Surrogate-model predictions

Pnma Nb2C(100) on P212121 BaGeO3(001) by estimated r2SCAN+rVV10 (remark: this method failed a lab check: work of separation) => work of separation per unit area 1.41 J/m²
La (111)/B-terminated aluminium diboride-type ScB2 (0001) by estimated r2SCAN+rVV10 (remark: this method has passed no lab check, and failed one on pairs that react) => interface separation energy 4.64 J/m²
Cu3Ge (001) [Pmmn]/Co2MnGe (111) [Fm-3m] junction by estimated r2SCAN+rVV10 => work of separation per unit area 3.53 J/m²
Pt3Si (11-1) [C2/m]/MoSe2 (0001) [P6_3/mmc] junction by estimated r2SCAN+rVV10 (remark: this method failed a lab check: work of separation) => work of separation per unit area 1.19 J/m²